crystal; theory; remark; effective metal work function [eV]
crystalline Ta3TiN4 gate electrode on a-HfO2; ML-r²SCAN; "a learned potential made the glass; this method failed a lab check"; 4.7
Cr3Ir gate electrode on a-ZrO2; ML-r²SCAN; "a learned potential made the glass; this method failed a lab check"; 4.2